# Output of a DFT surrogate for known or invented materials (not calculations)

ML-r2SCAN predicts that amorphous Si44Ta42Al14 oxynitride with 16% N (remark: a learned potential made the glass) has an E_form of -2.59 eV per atom.